Values estimated by a neural network for materials that may not exist

Task: estimate the ML-r²SCAN result for Sc₂PdGe₃ [P6₃/mmc, No. 194].
Answer: estimated energy gap 0.00 eV

Task: estimate the ML-r²SCAN result for HfTiB₄ [Immm, No. 71].
Answer: estimated energy gap 0.00 eV